hexagonal V4GeSiN2 (space group P-6m2), interchange of one Ge atom and one V atom, charge: 0 / ML-r2SCAN / swap energy ΔE_swap for two nearby atoms: 3.00 eV
AgPt/a-SiO2 / ML-r2SCAN (remark: a learned potential made the glass) / unrelaxed work of adhesion: 0.28 J/m2
Cr3Ge/SiGe(110) contact / ML-r2SCAN with HSE06 band edges (remark: this method failed a lab check) / Schottky barrier Φ_n: 0.64 eV
rhombohedral LaKTe2 (space group R-3m), zirconium-on-lanthanum substitution, in the growth that favours it most / ML-r2SCAN+rVV10 with HSE06 band edges (remark: further charges may be stable) / formation energy (E_F = E_g/2): 0.05 eV
Sn3MoF9 (space group Cc) / ML-r2SCAN and HSE06 / static dielectric constant ε_0: 12.6
rhombohedral TaHfC2(10-14) surface (space group R-3m) / an ML model of the study of adsorption in HSE06+D4 (starting from r2SCAN's structures) / S adsorption energy (HSE06+D4): -1.06 eV
BiRuO4 (space group Pbcn) / ML-HSE06 / ε_∞: 9.5
tetragonal IrNiNb2 (space group P4/mmm) / ML-r2SCAN / plasma frequency ω_p: 6.71 eV
Ag2Ir3AlGe4 (space group P-4m2) / ML-r2SCAN / predicted bandgap energy: 0.00 eV
orthorhombic ZnGaIn5 (space group Imma) / ML-r2SCAN / plasma frequency ω_p: 7.63 eV
rhombohedral Pt2Te3 (space group R-3m) / ML-r2SCAN+rVV10 / formation energy from the elements: -0.40 eV/atom
NbOBr2Cl (space group C2/m) / ML-r2SCAN+rVV10 / predicted bandgap energy: 2.13 eV